Estimates, from a fitted model

# ML-estimated coefficient of linear thermal expansion [10⁻⁶/K]; ML-estimated total thermal conductivity [W/(m K)]; ML-estimated temperature of fusion [kelvin]
Pb0.91Cd0.09Te 21 1.3 1123
MnCoSiP6O19 10 2.8 1101
Si2Rh 9 42 1582
NaTe2As 27 0.9 726
Mo0.53V0.47 7.4 110 2321
Al2IrO5 6.7 11 1835
LiSb0.26Al0.74Se2 14 1.1 1053
La2Zr3Si2SnO15 4.7 2.3 2095
Zn3Al2Ge3O12 6.3 4.1 1762
Co0.86OZn0.14 13 5.2 1737
InPd3 13 56 1570
SbH5 31 3.5 172
Ca3In4C3O15 11 3.5 1691
CaHf4Cu3O12 7.9 2.7 2122
Sr2ZrIrO6 7.2 2.9 2241
Co0.971Ni0.029 13 120 1689
Fe2.87Si0.13O4 10 5.9 1628
HHf2(PO4)3 4.1 4.0 1597
Mg4AlB3O10 8 5.4 1615
Fe2.01GeO4.72F1.28H0.43 [Pnma] 8 4.4 1291
Mg0.01Zn0.99O 4.3 29 2120
YBMo3Pb15O27 16 0.9 1103
MnSnN2 7.3 16 1633
Er2Ge2Sr 13 4.0 1912
Mo2NAlC2 7.3 18 2062
NiAgSb2 15 34 973
Rb0.97K0.03 65 46 311
Zr2WSe 8 5.9 2147
YZn3Cu2 [P6/mmm] 15 39 1230
SnBi6O11 12 1.2 1255
MnVCoNi 13 23 1476
PbSn6Te10 18 0.58 799